Estimates, from a fitted model

Table. ML-estimated band gap energy [electron-volts].
BaLi$_{2}$SiSe$_{4}$: 3.21
Y$_{1.9}$Zn$_{0.1}$O$_{3}$: 5.82
Rb$_{0.4}$Au$_{0.6}$PSe$_{6}$: 1.74
BiSBr0.8Cl0.2: 1.87
BeSiP$_{2}$: 2.02
AlGa$_{0.98}$CuGe$_{0.02}$S$_{3.5}$: 2.72
CdSb$_{2}$S$_{4}$: 1.79
Mg2GeS4: 3.15
In$_{0.05}$TePb$_{0.95}$: 0.35
SrMg$_{2}$P$_{2}$: 2.09
NdFeMoS$_{6}$: 0.99
Y$_{3}$AlSe$_{6}$: 2.30
Rb$_{2}$La$_{6}$Be$_{8}$PbO$_{19}$: 4.29
PrYbTe3: 0.79
Ag$_{1.8}$Cs$_{0.2}$PdO$_{2}$: 0.57
Li$_{8}$In$_{4}$Ge$_{3}$S$_{16}$: 3.34
Ca$_{2}$GeTe$_{2}$Se$_{2}$ (#11): 1.13
Tl$_{2}$Se$_{2}$O$_{7}$: 4.10
In$_{0.2}$Ga$_{0.8}$As$_{0.1}$P$_{0.9}$: 2.13
CaYb$_{6}$TeS$_{9}$: 1.80
Cs$_{3}$Sb$_{1.5}$Bi$_{0.5}$Cl$_{9}$: 2.82
CsAuCl4: 2.43
Ba$_{0.02}$NdSr$_{1.98}$SbO$_{6}$: 4.05
Ca$_{5}$Ge$_{2}$N$_{6}$: 2.84